{"compound": "HgCo2S3", "space_group": "Cc", "method": "ML-r²SCAN", "bulk modulus K [GPa]": 68}
{"compound": "Na2Hg7Te8", "space_group": "C2", "method": "ML-r2SCAN+rVV10", "bulk modulus K [GPa]": 28.8}
{"compound": "YInGa2Se6", "space_group": "C2/c", "method": "ML-r²SCAN", "bulk modulus K [GPa]": 54}
{"compound": "Rb2PdCl3F", "space_group": "Pmm2", "method": "ML-r2SCAN+rVV10", "bulk modulus K [GPa]": 19.1}